Estimated by a model fitted to DFT

At the ML-estimated HSE06 level, Si on In's site next to Zn on In's site in In0.5Ga0.5As, with In and Ga in alternate (001) planes (the real alloy is mostly random) shows a binding energy (positive if they attract) (Si_In(+1) + Zn_In(-1) → Si_In–Zn_In(0)) of 0.25 eV. At the ML-estimated HSE06 level, one B atom in place of a host Si atom adjacent to Ni occupying one Si site in orthorhombic Si2N2O shows an association energy for B_Si(0) + Ni_Si(-1) → B_Si–Ni_Si(-1) of 0.79 eV.